A fitted model's guesses for known or invented materials (not simulated directly).

When BeCdSi2Ge3As7 (space group R3) is calculated with ML-DFT (r2SCAN), the hole effective mass is 0.65 m0. When a S atom occupying a P lattice site in GaP (space group P6_3mc) is calculated with ML-hybrid DFT (HSE06) (remark: further charges may be stable), the charge-state transition level (0/+) referenced to the VBM is 2.17 eV. We ran ML-r2SCAN with HSE06 band edges on ZrIr2 on Si(111), with segregated Sr (remark: this method failed a lab check) and found that its electron injection barrier is 0.51 eV. We ran ML-r2SCAN with HSE06 band edges on Mg on Sc's site in Sc2O3 (space group C2/m) (in the growth that favours it most) (remark: further charges may be stable) and found that its midgap formation energy is -0.23 eV. We ran ML-r2SCAN+rVV10 with HSE06 band edges on NiAl (110) deposited on α-cristobalite-structured SiO2 (111) and found that its electron injection barrier is 4.49 eV. We ran ML-DFT (r2SCAN) on a dilute solid solution of palladium in A15 W and found that its E_sol relative to the pure solute element is 0.66 eV. We ran ML-DFT (r2SCAN) on a (10-11)-oriented Ca3Se2Sb surface (space group P-62m) and found that its specific surface energy is 0.61 J m-2. When a-Zr-Hf-Ba-O (cation ratio Zr:Hf:Ba = 46:31:23) is calculated with ML-r2SCAN+rVV10 (remark: a learned potential made the glass), the elastic modulus is 99 GPa. When a (10-14)-oriented ilmenite-type CaSnO3 surface (from the bulk band edges) is calculated with ML-hybrid DFT (HSE06), the E_vac − E_VBM is 7.90 eV. We ran ML-r2SCAN+rVV10 with HSE06 band edges on Mn5Ge3 (0001) on a Cu3AsS4 (010) substrate (remark: this method failed a lab check) and found that its electron injection barrier is 0.49 eV. When CuMnTeO5F (space group Pna2_1) is calculated with ML-r2SCAN+U, the formation energy from the elements is -1.46 eV atom⁻¹. When a-Nb-Al-O (cation ratio Nb:Al = 63:37) is calculated with ML-r2SCAN+rVV10 (remark: a learned potential made the glass), the elastic modulus is 86 GPa. When BaCaMn2O5 (space group P4/mmm) is calculated with ML-HSE06, on the structure from r2SCAN+U, the high-frequency dielectric constant ε_∞ is 4.84. We ran ML-r2SCAN+rVV10 on LiBa4BSb4 (space group Pban) and found that its estimated bandgap energy is 0.71 eV. We ran ML-r2SCAN+U on FeSiO4 (space group P-3m1) and found that its formation energy from the elements is -2.04 eV atom⁻¹. When KNaSrS2 (space group Cccm) is calculated with ML-hybrid DFT (HSE06), the estimated bandgap energy is 3.72 eV.